Surrogate-model predictions

We ran ML-predicted HSE06 on the Mo_Ga-V_O pair in β-Ga2O3 (remark: shallow levels aren't counted) and found that its E_C − ε(+1/0) is 1.14 eV.
When a nearest-neighbor pair of a Li atom at an interstitial site and an Al_Hf substitution in Hf0.5Zr0.5O2 in hafnia's polar orthorhombic form, with Hf and Zr in alternate (001) planes is calculated with estimated HSE06 (remark: shallow levels aren't counted), the 0/-1 level below the conduction band minimum is 0.07 eV.
When the N_O-Nb_Si complex in α-quartz SiO2 is calculated with surrogate HSE06 (remark: shallow levels aren't counted), the -1/-2 transition level relative to the CBM (downward) is 0.56 eV.
When the N_O-S_O pair in θ-Al2O3 is calculated with ML-predicted HSE06 (remark: shallow levels aren't counted), the transition level below conduction band (+1/0) is 3.78 eV.
When substitutional Sr on the Ga site as a nearest neighbour of the La-on-Ga substitution in zinc-blende GaP is calculated with ML-estimated HSE06 (remark: shallow levels aren't counted), the distance of the 0/-1 level below the conduction band is 1.92 eV.
We ran ML-predicted HSE06 on a complex of indium at a zirconium site and lanthanum substituting for zirconium in monoclinic ZrO2 (P21/c) (remark: shallow levels aren't counted) and found that its transition level below conduction band (0/-2) is 3.9 eV.
We ran ML-predicted HSE06 on the Al_Ge-Ru_Ge complex in α-Ge (remark: shallow levels aren't counted) and found that its energy of the +1/0 transition below the conduction band bottom is 0.21 eV.
We ran ML-predicted HSE06 on a vacancy left by a missing Sb atom and Mo occupying one Ga site side by side in zinc-blende GaSb (remark: shallow levels aren't counted) and found that its distance of the +1/0 level below the conduction band is 0.67 eV.
We ran ML-estimated HSE06 on a nearest-neighbor pair of an extra, interstitial B atom and Se in place of one N atom in bulk hexagonal BN (remark: shallow levels aren't counted) and found that its ε(+1/0) measured down from the conduction band edge is 3.03 eV.
We ran surrogate HSE06 on S at a site normally held by O with the Be-on-Ti substitution as its nearest neighbour in tetragonal SrTiO3 (I4/mcm) (remark: shallow levels aren't counted) and found that its charge transition level (+2/0) below the conduction band minimum is 1.8 eV.
When the Y_Ca-H_i pair in fluorite CaF2 is calculated with ML-estimated HSE06 (remark: shallow levels aren't counted), the energy of the +2/0 transition below the conduction band bottom is 4.12 eV.
We ran ML-predicted HSE06 on Al on Hf's site next to interstitial N in monoclinic HfO2 (remark: shallow levels aren't counted) and found that its +4/+2 thermodynamic level below the CBM is 5.26 eV.
We ran estimated HSE06 on the C_O substitutional defect and an interstitial Li atom side by side in bixbyite In2O3 (Ia-3) (remark: shallow levels aren't counted) and found that its +1/0 transition level relative to the CBM (downward) is 0.04 eV.
When the Al_Mo substitutional defect and La on the Mo sublattice side by side in 2H-MoS2 is calculated with ML-predicted HSE06 (remark: shallow levels aren't counted), the CBM-referenced depth of ε(-2/-3) is 0.27 eV.
When the Fe_Al-Lu_Al complex in wurtzite AlN is calculated with ML-predicted HSE06 (remark: shallow levels aren't counted), the distance of the 0/-1 level below the conduction band is 2.3 eV.
We ran surrogate HSE06 on the nearest-neighbour configuration of one H atom in an interstitial position and Na substituting for Si in diamond cubic Si (Fd-3m) (remark: shallow levels aren't counted) and found that its +1/0 transition level relative to the CBM (downward) is 0.97 eV.